| Formula | Functional | Remark | Work of separation per unit area [J m-2] |
|---|---|---|---|
| Cd(0001) on a NiSi(011) substrate | ML-r2SCAN+rVV10 | this method failed a lab check | 1.68 |
| Fm-3m LiCl(100) on Pnma Ba3GeO(010) | ML-r2SCAN+rVV10 | this method failed a lab check | 0.50 |